Estimated by a model fitted to DFT

compound  space group  system  functional  result
diamond cubic Si  -  Pt_Si-Si_i pair  ML-HSE06  binding energy (positive if they attract) (between neutral defects) 2.51 eV
rutile SnO2  -  substitutional Fe on the Sn site paired with a single Na atom replacing Sn at nearest-neighbour distance  ML-HSE06  binding energy (positive if they attract) (Fermi level at the conduction band's bottom) 0.28 eV
monoclinic ZrO2  P21/c  nearest-neighbour configuration of a single In atom replacing Zr and Na substituting for Zr  ML-predicted HSE06  fixed-charge binding energy (q = -1) 0.83 eV
bixbyite Sc2O3  -  substitutional In on the Sc sublattice next to Zr at a Sc site  estimated HSE06  binding energy (positive if they attract) (Fermi level at the conduction band's bottom) -0.1 eV
rutile GeO2  P42/mnm  interstitial F next to interstitial Fe  ML-predicted HSE06  binding energy associated with F_i(0) + Fe_i(+3) → F_i–Fe_i(+3) 0.61 eV
hexagonal La2O3  -  Br on the O sublattice next to a single N atom replacing O  estimated HSE06  fixed-charge binding energy for Br_O(+1) + N_O(+1) → Br_O–N_O(+2) 0.49 eV
α-Al2O3  -  Cl interstitial next to an extra, interstitial Cu atom  ML-predicted HSE06  defect-pair binding energy for Cl_i(+1) + Cu_i(+2) → Cl_i–Cu_i(+3) -0.31 eV
monoclinic HfO2  -  Nb on Hf's site next to Zr on Hf's site  estimated HSE06  fixed-charge binding energy for Nb_Hf(+1) + Zr_Hf(0) → Nb_Hf–Zr_Hf(+1) 0 eV